Estimated by a model fitted to DFT

FeCo(110) [Pm-3m] on top of Mg3Sb2(01-11) [P-3m1] by ML-estimated r2SCAN+rVV10 (remark: this method failed a lab check: work of separation) => work per unit area to separate the interface into two free surfaces 1.77 J m-2
PtAl(110) [P2_13] on top of ZnGa2O4(110) [Fd-3m] by ML-estimated r2SCAN+rVV10 (remark: this method failed a lab check: work of separation) => work per unit area to separate the interface into two free surfaces 2.06 J m-2
Co(10-11) [P6_3/mmc] on top of Mo(110) [Im-3m] by ML-estimated r2SCAN+rVV10 => work per unit area to separate the interface into two free surfaces 5.13 J m-2
F-43m ZnS(110) on P42/mnm MgF2(100) by ML-estimated r2SCAN+rVV10 => work per unit area to separate the interface into two free surfaces 0.29 J m-2